Estimates from a network trained on simulations for possibly hypothetical materials (not calculations)

rhombohedral MgSrTe₂ in R3m, migration of the magnesium interstitial, ion charge: 2, path: the easiest; ML-r²SCAN+rVV10 on a learned potential's paths; E_mig: 0.6 eV